1. lead titanate/Sr$_x$Pb$_{1-x}$SnO$_3$ (x = 0.5) interface on PbZr$_{0.75}$Sn$_{0.25}$O$_3$(001): an ML model of a dielectric-dependent hybrid+SOC (remark: this method failed a lab check) VBO (first layer relative to the second layer) 0.66 eV
2. BaTi$_x$Ge$_{1-x}$O$_3$ (x = 0.5)/lead metastannate interface on SrHf$_{0.25}$Ti$_{0.75}$O$_3$(001): an ML model of a dielectric-dependent hybrid+SOC (remark: this method failed a lab check) VBO (first layer relative to the second layer) -0.47 eV
3. AgTa$_x$Nb$_{1-x}$O$_3$ (x = 0.75)/SrHf$_x$Ti$_{1-x}$O$_3$ (x = 0.25) interface on GdScO$_3$(001): an ML model of a dielectric-dependent hybrid+SOC (remark: this method failed a lab check) VBO (first layer relative to the second layer) 0.60 eV
4. NaTa$_x$Nb$_{1-x}$O$_3$ (x = 0.25)/KTa$_x$Nb$_{1-x}$O$_3$ (x = 0.5) interface on SrTiO$_3$(001): an ML model of a dielectric-dependent hybrid+SOC (remark: this method failed a lab check) VBO (first layer relative to the second layer) -0.02 eV
5. lead metastannate/calcium stannate interface on Ba$_{0.5}$Pb$_{0.5}$TiO$_3$(001): an ML model of a dielectric-dependent hybrid+SOC (remark: this method failed a lab check) VBO (first layer relative to the second layer) 1.24 eV
6. BaZrO3/Ba0.5Ca0.5Zr0.25Hf0.75O3 on LaScO3(001): an ML model of a dielectric-dependent hybrid+SOC (remark: this method failed a lab check) VBO (first layer relative to the second layer) 0.12 eV
7. BiScO3/AgNbO3 on PrScO3(001): an ML model of a dielectric-dependent hybrid+SOC (remark: this method failed a lab check) VBO (first layer relative to the second layer) -0.12 eV
8. β-Al$_{0.25}$In$_{0.25}$Ga$_{1.5}$O$_3$/β-Al$_{0.75}$In$_{0.5}$Ga$_{0.75}$O$_3$ interface on β-Al$_{1.25}$In$_{0.25}$Ga$_{0.5}$O$_3$($\bar{2}$01): an ML model of a dielectric-dependent hybrid+SOC (remark: this method failed a lab check) VBO (first layer relative to the second layer) -0.19 eV